Estimates for ideal, clean interfaces

ML-estimated r2SCAN+rVV10 gives an In (101)/NiSi (001) stack a work of separation W$_{sep}$ of 1.7 J/m2.
ML-estimated r2SCAN+rVV10 gives a FeP$_2$ (101)/SrMoO$_4$ (001) stack a work of separation W$_{sep}$ of 0.7 J/m2.
ML-estimated r2SCAN+rVV10 gives a NiSi (001)/Pd$_2$Ge (10$\bar{1}$0) stack a work of separation W$_{sep}$ of 3 J/m2.
ML-estimated r2SCAN+rVV10 predicts that a ZrRu (100)/ThGe (100) stack has a work of separation W$_{sep}$ of 3.8 J/m2.